* Ni10Ge5Te9S6 (P31m): ML-HSE06 hybrid DFT predicted band gap 0.00 eV
* Hf3La2O9 (P6_3/m): ML-PBE0 predicted band gap 6.28 eV